| Compound | Space group | Case | Functional | Result |
|---|---|---|---|---|
| Nb2Cu4Ni4SbPb | P63mc, No. 186 | (11-20) slab | ML-GGA-PBEsol | surface energy γ 1.6 J m-2 |
| face-centered cubic Rh | - | single selenium impurity atom | ML-r2SCAN meta-GGA | solution enthalpy referenced to the pure solute element 1.0 eV |